Within ML-DFT (r2SCAN), amorphous Si94Te6 oxynitride with 66% N (remark: a learned potential made the glass) is found to have an ε(0) of 7.5.

Within ML-DFT (r2SCAN), amorphous As92Sn8 oxide (remark: a learned potential made the glass) is found to have an ε(0) of 8.9.